Estimates for ideal, clean interfaces

| Crystal | Theory | Remark | Result |
|---|---|---|---|
| P63/mmc Zn(10-10) on C2/c Nb2O5(001) | ML-r2SCAN+rVV10 | this method failed a lab check: work of separation | work of separation per unit area 0.49 J/m^2 |
| N-terminated antiperovskite-type Ti3AlN(001)/Cu3Au(111) interface | ML-r2SCAN+rVV10 | this method has passed no lab check, and failed one on pairs that react | interface separation energy 2.68 J/m^2 |
| Y(0001) on LaScO3(010) (orthorhombic perovskite structure) | ML-r2SCAN+rVV10 | this method failed a lab check: a work of adhesion's change between two substrates | interface separation energy 2.31 J/m^2 |
| tetragonal TaO2(100)/monoclinic NbTe2(20-1) | ML-r2SCAN+rVV10 | - | work of separation per unit area 0.3 J/m^2 |
| P-3m1 Nd2O3(0001) on R-3m Bi2GeTe4(0001) | ML-r2SCAN+rVV10 | - | work of separation per unit area 0.28 J/m^2 |
| molybdenum disilicide-type WSi2(110)/Li(110) interface | ML-r2SCAN+rVV10 | this method has passed no lab check, and failed one on pairs that react | interface separation energy 1.98 J/m^2 |
| cubic NaBr(100)/defect chalcopyrite ZnAl2Te4(100) | ML-r2SCAN+rVV10 | - | work of separation per unit area 0.15 J/m^2 |
| body-centered tetragonal In(101)/cubic TiN(100) | ML-r2SCAN+rVV10 | - | work of separation per unit area 1.04 J/m^2 |
| Im-3m W(100) on P63/mmc Ti3Al(0001) | ML-r2SCAN+rVV10 | - | work of separation per unit area 5.13 J/m^2 |
| hexagonal Si3N4(0001)/trigonal ZrS2(0001) | ML-r2SCAN+rVV10 | - | work of separation per unit area 0.44 J/m^2 |
| F-43m GaAs(100) on Pm-3m TlCl(110) | ML-r2SCAN+rVV10 | - | work of separation per unit area 0.59 J/m^2 |
| HfO2(110) (polar orthorhombic hafnia type)/Al(111) interface | ML-r2SCAN+rVV10 | this method failed a lab check: a work of adhesion's change between two substrates | interface separation energy 1.38 J/m^2 |
| hexagonal WN(0001)/Cu3Au-type PaIr3(110) | ML-r2SCAN+rVV10 | - | work of separation per unit area 5.91 J/m^2 |
| fcc Ag(100)/orthorhombic BiInO3(110) | ML-r2SCAN+rVV10 | this method failed a lab check: work of separation | work of separation per unit area 0.72 J/m^2 |
| Pm-3n Cr3Si(110) on Pnma GeSe(100) | ML-r2SCAN+rVV10 | this method failed a lab check: work of separation | work of separation per unit area 3.37 J/m^2 |
| cubic BaMoO3(111)/hexagonal WS2(0001) | ML-r2SCAN+rVV10 | this method failed a lab check: work of separation | work of separation per unit area 2.08 J/m^2 |
| hexagonal Na3Sb(0001)/orthorhombic InS(010) | ML-r2SCAN+rVV10 | - | work of separation per unit area 0.6 J/m^2 |
| P4/nmm BaHBr(001) on Fm-3m LiH(100) | ML-r2SCAN+rVV10 | - | work of separation per unit area 0.2 J/m^2 |
| bcc Na(111)/hexagonal WSe2(0001) | ML-r2SCAN+rVV10 | this method failed a lab check: work of separation | work of separation per unit area 0.57 J/m^2 |
| cubic Ca(100)/hexagonal VP(10-10) | ML-r2SCAN+rVV10 | - | work of separation per unit area 1.98 J/m^2 |
| rhombohedral Ni3Se2(10-11)/TaN(10-11) (P-6m2) | ML-r2SCAN+rVV10 | - | work of separation per unit area 3.01 J/m^2 |
| Pm-3m FeCo(110) on C2/m TiO(001) | ML-r2SCAN+rVV10 | - | work of separation per unit area 3.08 J/m^2 |
| cubic ZrB12(100)/fcc Ag(100) | ML-r2SCAN+rVV10 | - | work of separation per unit area 1.96 J/m^2 |
| cubic TiN(100)/SiO2(001) (I-42d) | ML-r2SCAN+rVV10 | this method failed a lab check: work of separation | work of separation per unit area 1.55 J/m^2 |